Rough figures, taken from calculations and perturbed at random

approximate HSE06 gives fluorine on the nitrogen site paired with an indium atom occupying a gallium site in wurtzite GaN a stabilization energy of the pair in F_N(+2) + In_Ga(0) → F_N–In_Ga(+2) of 0.18 eV.